Estimates, from a fitted model

ML-estimated C13 [GPa]:
RbCuF3 | 37
hexagonal SnZn2 (P63/mmc) | 44
HoNi3Sn | 100
TiSiO4 | 140
As0.96Sb0.04 | 34
PrZnCo2B2 | 79
Nb6In2Fe3 | 110
Si0.01Sn0.99 | 37
TlAsCl6 | 6.9
CeRh0.85Li0.15In5 (P4/mmm) | 50
rhombohedral SrMg(TiO3)2 (R-3) | 100
SmAl2Ru2 | 90
CsLiSeO4 | 17
Mg3Bi1.97Te0.03 | 23
NbAsO5 | 43
Rb2CoS2 | 16
K3H4C15 | 14
TbRh2Ge2C | 110
NaLaO2 | 40
HoPS4 | 33
Ni3Au | 150